BaNbO3(111) [Pm-3m]/BaAgSb(10-10) [P63/mmc] Schottky contact / ML-r2SCAN+rVV10 with HSE06 band edges (remark: this method failed a lab check) / electron Schottky barrier 0.4 eV
Zn4Fe4Ni2Pd2Se3S9 in P4mm, #99 / ML-DFT (r2SCAN) / ħω_p 0.8 eV